Compound; Symmetry; Theory; ρ(300 K) [μΩ·cm]
Ti3NiC; Cmcm; ML-r²SCAN; 64
LuPdBi; F-43m; ML-r²SCAN; 37.3